monolayer PtS2/ZrN(100) interface
functional: ML-r2SCAN+rVV10
unrelaxed W_sep: 2.12 J/m^2

monolayer Sb2Te3/Os(0001) interface
functional: ML-r2SCAN+rVV10
unrelaxed W_sep: 2.02 J/m^2

monolayer PbI2/CoSi2(111) interface
functional: ML-r2SCAN+rVV10
unrelaxed W_sep: 0.25 J/m^2

monolayer GaSe/Au(111) interface
functional: ML-r2SCAN+rVV10
unrelaxed W_sep: 0.50 J/m^2

monolayer WSi2N4/NbC(100) interface
functional: ML-r2SCAN+rVV10
unrelaxed W_sep: 0.43 J/m^2

monolayer antimonene/Os(10-10) interface
functional: ML-r2SCAN+rVV10
unrelaxed W_sep: 3.14 J/m^2

monolayer ZrS2/Hf(10-10) interface
functional: ML-r2SCAN+rVV10
unrelaxed W_sep: 3.34 J/m^2

monolayer Bi2Se3/Rh(100) interface
functional: ML-r2SCAN+rVV10
unrelaxed W_sep: 3.67 J/m^2

monolayer ZrNCl/Pt(110) interface
functional: ML-r2SCAN+rVV10
unrelaxed W_sep: 0.55 J/m^2

monolayer ZrSe2/NbS2 interface
functional: ML-r2SCAN+rVV10
unrelaxed W_sep: 0.27 J/m^2

monolayer WSi2N4/RhTe2 interface
functional: ML-r2SCAN+rVV10
unrelaxed W_sep: 0.29 J/m^2

monolayer WS2/Cu(100) interface
functional: ML-r2SCAN+rVV10
unrelaxed W_sep: 0.95 J/m^2

monolayer PbI2/W(110) interface
functional: ML-r2SCAN+rVV10
unrelaxed W_sep: 2.02 J/m^2

monolayer ZrS3/Ag(110) interface
functional: ML-r2SCAN+rVV10
unrelaxed W_sep: 0.76 J/m^2

monolayer MoSSe (S side down)/NbN(100) interface
functional: ML-r2SCAN+rVV10
unrelaxed W_sep: 1.33 J/m^2

monolayer WSSe (S side down)/Ti2CCl2 interface
functional: ML-r2SCAN+rVV10
unrelaxed W_sep: 0.29 J/m^2

monolayer SnS on Zn(0001)
functional: ML-r2SCAN+rVV10
unrelaxed W_sep: 0.54 J/m^2

monolayer WSSe (Se side down)/In(001) interface
functional: ML-r2SCAN+rVV10
unrelaxed W_sep: 0.38 J/m^2

monolayer MoSe2/VS2 interface
functional: ML-r2SCAN+rVV10
unrelaxed W_sep: 0.35 J/m^2

monolayer GaSe/ZrN(100) interface
functional: ML-r2SCAN+rVV10
unrelaxed W_sep: 1.21 J/m^2

monolayer PtS2/ZrSiS interface
functional: ML-r2SCAN+rVV10
unrelaxed W_sep: 0.28 J/m^2

monolayer MoTe2/Sn(101) interface
functional: ML-r2SCAN+rVV10
unrelaxed W_sep: 0.40 J/m^2

monolayer Sb2Te3/Td-WTe2 interface
functional: ML-r2SCAN+rVV10
unrelaxed W_sep: 0.26 J/m^2

monolayer ZrSe2/TiN(100) interface
functional: ML-r2SCAN+rVV10
unrelaxed W_sep: 1.00 J/m^2

monolayer MoSe2/CoSi2(110) interface
functional: ML-r2SCAN+rVV10
unrelaxed W_sep: 0.66 J/m^2

monolayer MoSSe (Se side down)/ZrC(100) interface
functional: ML-r2SCAN+rVV10
unrelaxed W_sep: 0.54 J/m^2

monolayer PtSe2/Cd(10-10) interface
functional: ML-r2SCAN+rVV10
unrelaxed W_sep: 0.50 J/m^2

monolayer SnSe2/Ag(111) interface
functional: ML-r2SCAN+rVV10
unrelaxed W_sep: 1.04 J/m^2

monolayer PdSe2/Ti2CCl2 interface
functional: ML-r2SCAN+rVV10
unrelaxed W_sep: 0.22 J/m^2

monolayer MoSSe (S side down) on In(101)
functional: ML-r2SCAN+rVV10
unrelaxed W_sep: 0.49 J/m^2

monolayer Sb2Te3 on Pb(111)
functional: ML-r2SCAN+rVV10
unrelaxed W_sep: 0.45 J/m^2

monolayer SnO/Co(10-10) interface
functional: ML-r2SCAN+rVV10
unrelaxed W_sep: 1.62 J/m^2